1. Ba$_{4}$Al$_{3}$Si$_{5}$ [Cmmm]: ML-r²SCAN (remark: probably metallic, and in good metals electrons carry most of the heat) minimum lattice thermal conductivity 0.685 W/(m K)
2. CePdSn [Cm]: ML-r²SCAN (remark: probably metallic, and in good metals electrons carry most of the heat) minimum lattice thermal conductivity 0.542 W/(m K)
3. ScPt6Se [P312]: ML-r²SCAN (remark: probably metallic, and in good metals electrons carry most of the heat) minimum lattice thermal conductivity 0.614 W/(m K)
4. Sr$_{2}$YPt$_{2}$V$_{3}$ [Cm]: ML-r²SCAN (remark: probably metallic, and in good metals electrons carry most of the heat) minimum lattice thermal conductivity 0.498 W/(m K)
5. Ca4Mg3Al5Pd10 [P4/mmm]: ML-r²SCAN (remark: probably metallic, and in good metals electrons carry most of the heat) minimum lattice thermal conductivity 0.766 W/(m K)
6. LaRh$_{5}$P$_{2}$ [Immm]: ML-r²SCAN (remark: probably metallic, and in good metals electrons carry most of the heat) minimum lattice thermal conductivity 0.96 W/(m K)
7. Ni$_{2}$Ga$_{2}$Sn [P$\bar{3}$m1]: ML-r²SCAN (remark: probably metallic, and in good metals electrons carry most of the heat) minimum lattice thermal conductivity 0.91 W/(m K)
8. RuRhGeF [C2221]: ML-r²SCAN (remark: probably metallic, and in good metals electrons carry most of the heat) minimum lattice thermal conductivity 0.96 W/(m K)
9. Sc$_{5}$Sn$_{4}$Se [Immm]: ML-r²SCAN (remark: probably metallic, and in good metals electrons carry most of the heat) minimum lattice thermal conductivity 0.650 W/(m K)
10. ScRe$_{5}$P$_{3}$C$_{3}$ [I4]: ML-r²SCAN (remark: probably metallic, and in good metals electrons carry most of the heat) minimum lattice thermal conductivity 1.27 W/(m K)
11. GaNi$_{3}$Pd$_{13}$Au$_{15}$ [P2$_{1}$]: ML-r²SCAN (remark: probably metallic, and in good metals electrons carry most of the heat) minimum lattice thermal conductivity 0.613 W/(m K)
12. La$_{2}$TiPt$_{3}$Si$_{4}$ [P$\bar{4}$m2]: ML-r²SCAN (remark: probably metallic, and in good metals electrons carry most of the heat) minimum lattice thermal conductivity 0.784 W/(m K)
13. V$_{2}$Pd$_{5}$P$_{5}$ [C2/m]: ML-r²SCAN (remark: probably metallic, and in good metals electrons carry most of the heat) minimum lattice thermal conductivity 1.00 W/(m K)
14. CaScMgRh$_{2}$ [I4/m]: ML-r²SCAN (remark: probably metallic, and in good metals electrons carry most of the heat) minimum lattice thermal conductivity 0.720 W/(m K)
15. Yb$_{2}$O$_{2}$Te [P$\bar{3}$m1]: ML-r²SCAN (remark: probably metallic, and in good metals electrons carry most of the heat) minimum lattice thermal conductivity 0.682 W/(m K)
16. Ba2LuMnZn6Ga8 [Cmcm]: ML-r²SCAN (remark: probably metallic, and in good metals electrons carry most of the heat) minimum lattice thermal conductivity 0.686 W/(m K)
17. Ca$_{6}$MoO$_{6}$(BO$_{3}$)$_{2}$ [Cmcm]: ML-r2SCAN+rVV10 minimum lattice thermal conductivity 1.45 W/(m K)
18. SrBiScTiO$_{6}$ [R3]: ML-r2SCAN+U minimum lattice thermal conductivity 1.25 W/(m K)
19. CoPO$_{4}$ [C2/m]: ML-r2SCAN+U minimum lattice thermal conductivity 1.64 W/(m K)
20. Sc$_{2}$ZrNiN [P4/mmm]: ML-r²SCAN (remark: probably metallic, and in good metals electrons carry most of the heat) minimum lattice thermal conductivity 1.27 W/(m K)
21. Sr$_{2}$In$_{2}$Ge$_{3}$ [C2/m]: ML-r²SCAN (remark: probably metallic, and in good metals electrons carry most of the heat) minimum lattice thermal conductivity 0.511 W/(m K)
22. LuMgGe [P4/n]: ML-r²SCAN (remark: probably metallic, and in good metals electrons carry most of the heat) minimum lattice thermal conductivity 0.721 W/(m K)
23. YFeZn6 [P4/mmm]: ML-r²SCAN (remark: probably metallic, and in good metals electrons carry most of the heat) minimum lattice thermal conductivity 0.754 W/(m K)
24. Co2(SO4)3 [R-3]: ML-r²SCAN minimum lattice thermal conductivity 1.33 W/(m K)